Task: estimate the ML-r2SCAN with HSE06 band edges result for the Ni2In3/BP(001) metal-semiconductor junction (remark: this method failed a lab check).
Answer: electron Schottky barrier 1.26 eV

Task: estimate the ML-r2SCAN result for a (100)-oriented EuAlAt3I3 surface in I4mm.
Answer: VBM depth below vacuum 6.05 eV

Task: estimate the ML-r2SCAN result for Ca2CuNi3Si4 in P-4m2.
Answer: unscreened plasma frequency 5.06 eV

Q: What does an ML model of a dielectric-dependent hybrid+SOC give for the junction between BaZr0.25Ti0.75O3 and SrZrO3, coherently strained to (001)-oriented BaSn0.5Ge0.5O3 (remark: this method failed a lab check)?
A: The band offset VBM(first layer) − VBM(second layer) is 0.57 eV.

Q: What does ML-HSE06+SOC give for the junction between Cd0.5Mg0.5Te and CdTe, coherently strained to (001)-oriented CdSe0.4375Te0.5625 (remark: this method failed a lab check)?
A: The band offset CBM(second layer) − CBM(first layer) is -0.48 eV.

Q: What does ML-r2SCAN+rVV10 give for FeTiMo15S31 in P1?
A: The formation energy per atom is -0.91 eV per atom.

Task: estimate the ML-HSE06 result for Na2MnSiSe4 in Fddd.
Answer: predicted energy band gap 2.95 eV

Q: What does ML-r2SCAN+rVV10 with HSE06 band edges give for CaI2(0001) grown on YBO3(100)?
A: The band offset VBM(film) − VBM(substrate) is 0.12 eV.

Task: estimate the ML-r2SCAN+rVV10 result for Mn12H12Br2CuN8O8 in C2/m.
Answer: valence-band hole effective mass 7.6 m_e

Q: What does ML-r2SCAN with HSE06's shift give for amorphous Sb26Ge15Te49Se10 (remark: a learned potential made the glass; this method failed a lab check)?
A: The predicted Tauc gap is 0.65 eV.

Q: What does ML-DD-RSH-CAM give for interstitial H in Sc2W3O12 in Pbcn (remark: further charges may be stable)?
A: The donor level (+/0) above Ev is 5.90 eV.

Q: What does ML-r2SCAN+U give for Cs2Ni2SnO6 in C2/m?
A: The formation energy per atom is -1.39 eV per atom.

Task: estimate the ML-r2SCAN result for TaTi2C in I222.
Answer: plasma energy ħω_p (r2SCAN) 2.76 eV

Q: What does ML-r2SCAN give for Sc and C on each other's sites in Sc8ZnC4 in C2/m (charge: 0)?
A: The antisite pair formation energy (nearby sites) is 5.72 eV.

Task: estimate the ML-r2SCAN+U result for Li4MoO5 in P-4m2 (at 300 K).
Answer: monoisotopic lattice thermal conductivity 7.4 W/(m·K)

Task: estimate the ML-RPBE result for a (110)-oriented FeNiRhGa surface in F-43m.
Answer: N adsorption energy (RPBE) -0.04 eV

Task: estimate the ML-r2SCAN+rVV10 result for Bi2Te3 in P6_3/mmc.
Answer: shear modulus 16.6 GPa

Task: estimate the ML-DD-r2SCANH with spin-orbit coupling result for Mg2InAsN4 in Pmn2_1.
Answer: predicted energy band gap 3.48 eV

Task: estimate the ML-r2SCAN result for Sn7GeIr5W4 in P-6m2.
Answer: bulk resistivity at room temperature 45.9 uOhm cm

Q: What does ML-r2SCAN+rVV10 give for C8H12Cl2LiBr6 in P2_1/c?
A: The shear modulus is 5.1 GPa.

Task: estimate the ML-r2SCAN+rVV10 result for a film of GaSe(0001) (P6_3/mmc) on Lu(10-10) (remark: this method failed a lab check).
Answer: work of separation per unit area 2.05 J m⁻²

Task: estimate the ML-r2SCAN+rVV10 with HSE06 band edges result for Ni(100) on Ag2BaSnS4(010) (remark: this method failed a lab check).
Answer: electron Schottky barrier 1.02 eV

Q: What does ML-r2SCAN give for YAgW2O8 in C2/m?
A: The electron effective mass m* is 2.54 m_e.

Q: What does ML-r2SCAN give for amorphous Nb-Y-O-N (cation ratio Nb:Y = 59:41, N/(N+O) = 0.46) (remark: a learned potential made the glass)?
A: The ε(0) is 26.5.